Estimates from a network trained on simulations (not simulated directly):

With ML-r²SCAN, we obtain for TaNiPt (I4mm) a bulk modulus of 251 GPa.

Calculations on tetragonal Rh2Si2Yb (I4/mmm) with ML-r²SCAN yield a bulk modulus of 149 GPa.

With ML-r²SCAN, we obtain for monoclinic Au6GaP2Se3 (C2/m) a bulk modulus of 62 GPa.

With ML-r²SCAN, we obtain for SrIr3As (I4mm) a bulk modulus of 161 GPa.

Calculations on monoclinic IrK2O6Tl2 (C2/m) with ML-r²SCAN yield a bulk modulus of 54 GPa.

Calculations on orthorhombic Sc2Sr3Zn3 (Immm) with ML-r²SCAN yield a bulk modulus of 34 GPa.

With ML-r²SCAN, we obtain for CuCa2TeO6 (P1) a bulk modulus of 113 GPa.

With ML-r²SCAN, we obtain for monoclinic AsBi2O6Sc (C2/c) a bulk modulus of 67 GPa.

Calculations on orthorhombic PtSc2Si3 (Fmmm) with ML-r²SCAN yield a bulk modulus of 122 GPa.

With ML-r²SCAN, we obtain for orthorhombic Pd2Si2Zr (Cmc21) a bulk modulus of 169 GPa.

Calculations on W3CrBe4 (Imm2) with ML-r²SCAN yield a bulk modulus of 233 GPa.

With ML-r²SCAN, we obtain for monoclinic Al3MgSr2 (Cm) a bulk modulus of 39 GPa.